Estimated by a model fitted to DFT

| crystal | system | method | remark | result |
|---|---|---|---|---|
| m-hafnium oxide | Li–Ba defect pair (Li_Hf–Ba_Hf) | surrogate hybrid DFT (HSE06) | shallow levels aren't counted | (3-/5-) level relative to the valence band maximum 2.83 eV |
| 4H-silicon carbide | N–Ca defect pair (N_Si–Ca_C) | ML-hybrid DFT (HSE06) | shallow levels aren't counted | (3+/2+) level relative to the valence band maximum 0.13 eV |
| gallium nitride | vanadium interstitial complexed with Ga-site Fe | ML-hybrid DFT (HSE06) | - | E_bind for EF at the CBM (> 0 is attractive) 1.4 eV |